These calculated values have been blurred a little, so none is exact

At the approximate HSE06 level, the Ti_Hf substitutional defect next to N at a site normally held by O in Hf0.5Zr0.5O2 in hafnia's polar orthorhombic form, with Hf and Zr in alternate (001) planes shows a -1/-2 thermodynamic level below the CBM of 0.92 eV.